According to ML-r²SCAN+rVV10, CsPSeS2 (Cmmm) has an incompressibility of 14.1 GPa. At the ML-DFT-r2SCAN level, Ir and Fe on each other's sites in FeIr3 (P63/mmc) (charge: 0) shows an energy required to interchange two atoms on nearby lattice sites of 0.23 eV. At the ML-r²SCAN+rVV10 with HSE06 band edges level, monolayer PbI2 on PtTe (remark: this method failed a lab check) shows a ΦBn of 0.56 eV. According to ML-r²SCAN+rVV10, monolayer Bi2Te3 on Ni(100) has an unrelaxed work of adhesion of 2.80 J m-2. At the ML-DFT-r2SCAN level, Rb2LiLa2TlF12 (C2/c) shows an electron effective mass m* of 1.63 m_e. According to ML-DFT-r2SCAN, HfZn(111) (Pm-3m) has a WF of 3.99 eV. At the ML-DFT-r2SCAN level, BF3 (R-3c) (temperature: 300) shows an average lattice thermal conductivity κL at 300 K without isotope scattering (Boltzmann transport equation, r2SCAN) of 2.71 W m-1 K-1. According to ML-DFT-HSE06, a C_N center in BePO2N (Cm) (remark: further charges may be stable) has a (+/0) level relative to the valence band maximum of 0.77 eV.